# Estimates from a network trained on simulations for possibly hypothetical materials (not calculations)

When monoclinic Sc2Hf8Tm14Se5S35 (Cm) (temperature: 300) is calculated with ML-r2SCAN, the direction-averaged phonon thermal conductivity of the isotopically pure crystal at 300 K from the Boltzmann transport equation with r2SCAN is 4 W/m-K.
When triclinic Ti15Sr8Ba8GeO48 (P-1) is calculated with ML-r2SCAN, the rigidity modulus is 79 GPa.
When KInTe2(110) with a Hf5Al3N(10-10) overlayer is calculated with ML-r²SCAN+rVV10 (remark: this method failed a lab check), the W_sep is 0.9 J m⁻².
When NiCoTe4 (C2/m) is calculated with ML-HSE06 with spin-orbit coupling, the estimated band-gap energy is 0.0 eV.
We ran ML-r²SCAN+rVV10 with HSE06 band edges on the NiSb(0001)/ScAlN2(010) [wurtzite (10-10)] interface (remark: this method failed a lab check) and found that its Schottky barrier height for electrons is 2.1 eV.
We ran ML-r²SCAN+rVV10 with HSE06 band edges on Nb(110) on a scheelite-type BaWO4(101) substrate and found that its Schottky barrier height for electrons is 1.3 eV.
When a-InHfAlOx (In:Hf:Al = 43:37:20) is calculated with ML-r²SCAN+rVV10 (remark: a learned potential made the glass), the formation energy is -2.8 eV per atom.
When La3CuS5 (P63/mcm) (temperature: 300) is calculated with ML-r2SCAN, the direction-averaged phonon thermal conductivity of the isotopically pure crystal at 300 K from the Boltzmann transport equation with r2SCAN is 1.3 W/m-K.